Estimates for ideal, clean interfaces

Calculations on Pm-3m CsPbF3(110)/I-42d CuInSe2(110) with ML-r²SCAN+rVV10 yield a work of separation of 0.56 J/m².
Calculations on P4/nmm CaHI(001) on I4/mmm Ba2SnO4(001) with ML-r²SCAN+rVV10 yield a work of separation of 0.26 J/m².
Calculations on P63/mmc Cr2AlC(0001)/P-31c Ti6O(10-10) with ML-r²SCAN+rVV10 yield a work of separation of 4.55 J/m².
Calculations on Im-3m W(111)/P21 Te2O5(100) with ML-r²SCAN+rVV10 (remark: this method failed a lab check: work of separation) yield a work of separation of 4.77 J/m².
Calculations on Ca(001) on PtSi(210) (MnP structure) with ML-r²SCAN+rVV10 (remark: this method has passed no lab check, and failed one on pairs that react) yield a work of separation of 2.58 J/m².
Calculations on Fd-3m Si(100) on P-31m PbSb2O6(10-12) with ML-r²SCAN+rVV10 yield a work of separation of 2.54 J/m².
With ML-r²SCAN+rVV10, we obtain for P63/m Nb3S4(10-10)/Pm-3m YMg(110) a work of separation of 2.25 J/m².
Calculations on Fm-3m YH2(111)/I-42m Cu2CdSnTe4(101) with ML-r²SCAN+rVV10 (remark: this method failed a lab check: work of separation) yield a work of separation of 1.57 J/m².
Calculations on Fm-3m Au(110)/Pm-3m ScPt(110) with ML-r²SCAN+rVV10 yield a work of separation of 2.82 J/m².
Calculations on I4/mcm Ir3Si(001)/Pnma Ba3GeO(010) with ML-r²SCAN+rVV10 (remark: this method failed a lab check: work of separation) yield a work of separation of 1.69 J/m².
With ML-r²SCAN+rVV10, we obtain for R-3m Bi(0001)/P-3m1 Sm2O2S(01-11) (remark: this method failed a lab check: work of separation) a work of separation of 0.28 J/m².
With ML-r²SCAN+rVV10, we obtain for I4/mmm Li2CN2(101)/P3121 GeO2(10-11) a work of separation of 1.47 J/m².
Calculations on Im-3m Ta(110)/Pbcn AlTaO4(010) with ML-r²SCAN+rVV10 (remark: this method failed a lab check: work of separation) yield a work of separation of 2.12 J/m².
With ML-r²SCAN+rVV10, we obtain for Sb(0001) on PdSi(011) (MnP structure) (remark: this method has passed no lab check, and failed one on pairs that react) a work of separation of 0.92 J/m².
Calculations on P4/mmm Ba2Nb5O9(001) on P4/mmm NbRu(111) with ML-r²SCAN+rVV10 yield a work of separation of 2.77 J/m².
Calculations on Re(0001) on a Mo-terminated Mo3Si(001) (A15 type) substrate with ML-r²SCAN+rVV10 (remark: this method has passed no lab check, and failed one on pairs that react) yield a work of separation of 4.51 J/m².